Formula; Method; Gibbs free energy of grain boundary segregation [eV]
Ga in Ag at 700 K; ML-r²SCAN; -0.19
tin in palladium at 500 K; ML-r²SCAN; -0.26
aluminum in palladium at 600 K; ML-r²SCAN; -0.17
hydrogen in molybdenum at 650 K; ML-r²SCAN; -0.84